Machine-learning estimates, not calculations

Pnnm FeP2(010) on Pnma LaLuO3(100) was studied in surrogate r2SCAN+rVV10, where its ideal work of separation equals 1.1 J m⁻².

Within surrogate r2SCAN+rVV10, P63/mmc Cr2AlC(10-10) on C2/m Ni3Sn4(001) is found to have an ideal work of separation of 1.8 J m⁻².